Estimated by a model fitted to DFT

With surrogate r²SCAN+rVV10, we obtain for RuAl(111) grown on V$_2$GaC(0001) a work of separation of 5.29 J/m². With surrogate r²SCAN+rVV10, we obtain for WSi$_2$(110) grown on Ca$_4$As$_2$O(101) (remark: this method failed a lab check: work of separation) a work of separation of 1.61 J/m². With surrogate r²SCAN+rVV10, we obtain for YSe(100) grown on AlSb(110) (remark: this method failed a lab check: work of separation) a work of separation of 0.82 J/m². Calculations on YGe(001) grown on Ru$_2$B$_3$(10$\bar{1}$2) with surrogate r²SCAN+rVV10 yield a work of separation of 2.8 J/m². With surrogate r²SCAN+rVV10, we obtain for P63mc ZnO(10-10) on 4H SiC(11-20) a work of separation of 2.56 J/m². With surrogate r²SCAN+rVV10, we obtain for Hf(0001) deposited on TiC(110) (remark: this method has passed no lab check, and failed one on pairs that react) a work of separation of 4.94 J/m². Calculations on Ho(0001) grown on FeSn(0001) with surrogate r²SCAN+rVV10 yield a work of separation of 3.22 J/m². With surrogate r²SCAN+rVV10, we obtain for Fm-3m TiC(100) on P4/mmm Sr2Nb5O9(001) a work of separation of 2.38 J/m².